## Ga2 Si1 Te1 (Pna2<sub>1</sub>, no. 33), temperature: 300
ML-r²SCAN+rVV10 results
r2SCAN-BTE orientationally averaged lattice thermal conductivity at 300 K in the isotopically pure limit: 10 W m-1 K-1

## C6H12MnN8O2 (C2/c), at 300 K
ML-r2SCAN results
lattice contribution to thermal conductivity in the isotopically pure limit: 1.5 W m-1 K-1

## La1 Nb1 O4 (C2, no. 5), at 300 K
ML-r2SCAN results
lattice contribution to thermal conductivity in the isotopically pure limit: 2.2 W m-1 K-1

## C8H6IN3 (Pna21), at 300 K
ML-r2SCAN results
lattice contribution to thermal conductivity in the isotopically pure limit: 1.3 W m-1 K-1